Output of a DFT surrogate for materials that may not exist:

W$_{70}$Zn$_{30}$ metallic glass | ML-r2SCAN (remark: a learned potential made the glass; the modulus is about 15% above a fully relaxed glass's) | Young's modulus E: 183 GPa
amorphous 63.7SrO-24.6ZrO$_2$-11.7Ta$_2$O$_5$ (mol%) | ML-r2SCAN+rVV10 (remark: a learned potential made the glass) | Young's modulus E: 71 GPa